We used a machine-learned model to estimate what the named method would give for every value below; these are not calculations or measurements. Some random noise has been added.

Using ML-r2SCAN+rVV10, we find that the interfacial work of separation (both surfaces relaxed, impurity retained by the one that binds it more strongly) for the Pt(111)/B-type pentoxide-type Nb2O5(111) interface after the addition of 3.0e14 F atoms per square centimetre (remark: this method failed a lab check: a work of adhesion's change between two substrates) is about 1.04 J/m2.
Evaluating the relaxed interfacial work of separation for an interface holding 12.3 atoms/nm² of C between CuAu(101) and tugarinovite-type WO2(100) (remark: this method has passed no lab check, and failed one on pairs that react) with ML-r2SCAN+rVV10 gives 1.2 J/m².
For YAlO3(010) (orthorhombic perovskite structure) coated with W(110), with F at 13.7 atoms per nm² at the boundary (remark: this method failed a lab check: a work of adhesion's change between two substrates), the relaxed work of separation (impurity left on the energetically preferred surface) expected from ML-r2SCAN+rVV10 is about 1.77 J/m2.
For a system consisting of the AgMg(110)/MoB(112) (α-MoB structure) stack with N at an areal density of 3.2 nm^-2 between the layers (remark: not checked against measurements), the ML-r2SCAN relaxed interfacial work of separation is about 1.7 J/m2.
For the Cd(0001)/ZrO2(100) (polar orthorhombic hafnia structure) interface after the addition of Zr at a coverage of 0.90 ML (remark: this method failed a lab check: a work of adhesion's change between two substrates), ML-r2SCAN+rVV10 gives the film-substrate work of separation (including relaxation, with the impurity remaining on the surface where it is more stable) as about 2.3 J/m².
The ML-r2SCAN data give the relaxed work of separation (impurity left on the energetically preferred surface) for TiN(001) bonded to Al-ended V2AlC(0001) (211 MAX structure) with B impurities at 7.0e14 cm⁻² in between (remark: not checked against measurements) as about 1.4 J/m2.
We consider the Al(111)-on-TiSi-ended Ti5Si3(0001) (Mn5Si3 structure) interface carrying S at an areal density of 12.5 nm^-2 (remark: not checked against measurements), for which the ML-r2SCAN relaxed adhesion energy (work per area to split the interface, minimized over which surface keeps the impurity) is 1.8 J/m².
When Al3Sc(111) on AlF3(01-12) (rhombohedral trifluoride structure) with F at 2.8 atoms per nm² where the two meet (remark: this method failed a lab check: a work of adhesion's change between two substrates) is treated with ML-r2SCAN+rVV10, the relaxed work of separation (cost per unit area of detaching the film, with the impurity on the more favourable face) is 0.9 J/m².
The ML-r2SCAN data give the work of adhesion (energy per area to part the interface into relaxed surfaces, leaving the impurity where the energy is lower) for the Co(0001)/WO3(001) (monoclinic tungsten trioxide structure) junction incorporating 5.5e14 atoms/cm² of C (remark: not checked against measurements) as about 0.6 J/m².
If ML-r2SCAN is used for Ag(111) bonded to anti-rutile-type Ti2N(101) with N at a dose of 9.7e14 cm^-2 in between (remark: not checked against measurements), the resulting relaxed adhesion energy (work per area to split the interface, minimized over which surface keeps the impurity) is about 1.1 J/m².
System: Ta-ended TaN(0001) (tungsten carbide structure) coated with K(110), with Cl at a coverage of 2.50 ML at the boundary (remark: not checked against measurements); functional: ML-r2SCAN; work of adhesion (energy per area to part the interface into relaxed surfaces, leaving the impurity where the energy is lower): 0.0 J/m².
What does ML-r2SCAN give for the work of separation after relaxation of Cu(111) on tetragonal zirconia-type ZrO2(101) with 6.6e14 atoms/cm² of Cl trapped beneath the film (remark: not checked against measurements)? 0.13 J/m².
[ML-r2SCAN] The relaxed work of separation (cost per unit area of detaching the film, with the impurity on the more favourable face) for Li(110) in contact with B-ended aluminium diboride-type TiB2(0001) across an interface containing Ti at 2.5 atoms per nm² (remark: not checked against measurements) is about 3.23 J/m².
System: a layer of Fe(110) on a substrate of rock salt-type CaO(001) with 7.9e14 atoms/cm² of Cl sandwiched between them (remark: not checked against measurements); functional: ML-r2SCAN; impurity-modified work of separation: about 0.2 J/m2.
For B-ended MgB2(0001) (aluminium diboride structure) covered first with Si at an areal density of 12.3 nm^-2 and then with In(101) (remark: not checked against measurements), ML-r2SCAN gives the interfacial work of separation as 0.7 J/m2.
If you need the relaxed separation work (lower of the values for leaving the impurity on the film or on the substrate) for the V(110)/NaF(001) (rock salt structure) interface after the addition of 6.4e14 atoms/cm² of N (remark: not checked against measurements), ML-r2SCAN gives 0.8 J/m².
